Estimates for ideal, clean interfaces

{"compound": "trigonal Ge2As2Te5 (0001)/rhombohedral RbTmO2 (0001) interface", "method": "surrogate r²SCAN+rVV10", "work of separation [J/m^2]": 0.3}
{"compound": "cubic Mo3Si (100)/tetragonal ZrGeO4 (001) interface", "method": "surrogate r²SCAN+rVV10", "remark": "this method failed a lab check: work of separation", "work of separation [J/m^2]": 1.6}
{"compound": "tetragonal CrO2 (101)/W (110) (Im-3m) interface", "method": "surrogate r²SCAN+rVV10", "work of separation [J/m^2]": 3.6}
{"compound": "P3121 BaZnO2(01-12) on I-4 ZnAl2Te4(100)", "method": "surrogate r²SCAN+rVV10", "work of separation [J/m^2]": 0.5}
{"compound": "cubic LaZn (110)/hexagonal Sr (10-10) interface", "method": "surrogate r²SCAN+rVV10", "work of separation [J/m^2]": 1.1}
{"compound": "cubic NdPdBi (110)/cubic AlAs (110) interface", "method": "surrogate r²SCAN+rVV10", "work of separation [J/m^2]": 1.1}
{"compound": "cubic BaNbO3 (100)/tetragonal Ca4As2O (001) interface", "method": "surrogate r²SCAN+rVV10", "remark": "this method failed a lab check: work of separation", "work of separation [J/m^2]": 1.1}
{"compound": "Pa-3 PdSb2(110) on Fm-3m Mg2Si(110)", "method": "surrogate r²SCAN+rVV10", "remark": "this method failed a lab check: work of separation", "work of separation [J/m^2]": 1.6}
{"compound": "trigonal PdTe2 (0001)/hexagonal MnTe (0001) interface", "method": "surrogate r²SCAN+rVV10", "remark": "this method failed a lab check: work of separation", "work of separation [J/m^2]": 0.5}
{"compound": "hexagonal V2AlC (0001)/cubic YbPd (110) interface", "method": "surrogate r²SCAN+rVV10", "work of separation [J/m^2]": 3}
{"compound": "I4/mmm Pt2Si(100) on Cmcm YGe(010)", "method": "surrogate r²SCAN+rVV10", "work of separation [J/m^2]": 2.7}
{"compound": "hexagonal Cr2AlC (0001)/hexagonal MgMoN2 (0001) interface", "method": "surrogate r²SCAN+rVV10", "remark": "this method failed a lab check: work of separation", "work of separation [J/m^2]": 2.4}
{"compound": "cubic TbHg (111)/cubic HfN (100) interface", "method": "surrogate r²SCAN+rVV10", "work of separation [J/m^2]": 2.2}
{"compound": "Pm-3m ErMg(100) on P4/mbm RbAlF4(001)", "method": "surrogate r²SCAN+rVV10", "remark": "this method failed a lab check: work of separation", "work of separation [J/m^2]": 0.4}
{"compound": "hexagonal YB2 (10-10)/tetragonal Pt2Si (100) interface", "method": "surrogate r²SCAN+rVV10", "work of separation [J/m^2]": 4}
{"compound": "orthorhombic Ti6Ge5 (010)/cubic AuZn (110) interface", "method": "surrogate r²SCAN+rVV10", "work of separation [J/m^2]": 2.5}
{"compound": "tetragonal CrO2 (101)/triclinic HfZrO4 (101) [baddeleyite (-101)] interface", "method": "surrogate r²SCAN+rVV10", "remark": "this method failed a lab check: work of separation", "work of separation [J/m^2]": 1.9}
{"compound": "Amm2 BaTiO3(010) on C2/m Gd3BiO3(100)", "method": "surrogate r²SCAN+rVV10", "work of separation [J/m^2]": 1.6}
{"compound": "cubic TbHg (111)/cubic ZrRu (111) interface", "method": "surrogate r²SCAN+rVV10", "work of separation [J/m^2]": 3.6}
{"compound": "orthorhombic PdGe (101)/orthorhombic Cu3Sn (021) interface", "method": "surrogate r²SCAN+rVV10", "work of separation [J/m^2]": 2.3}
{"compound": "cubic Ti3AlC (100)/cubic ThRh3 (100) interface", "method": "surrogate r²SCAN+rVV10", "work of separation [J/m^2]": 6.7}
{"compound": "tetragonal TiGa3 (101)/cubic Al (111) interface", "method": "surrogate r²SCAN+rVV10", "work of separation [J/m^2]": 2.4}
{"compound": "trigonal Ta2N (11-2-1)/hexagonal Er (0001) interface", "method": "surrogate r²SCAN+rVV10", "work of separation [J/m^2]": 3.5}
{"compound": "Pm-3m LaSn3(110) on C2/c SrGa4O7(001)", "method": "surrogate r²SCAN+rVV10", "remark": "this method failed a lab check: work of separation", "work of separation [J/m^2]": 1.8}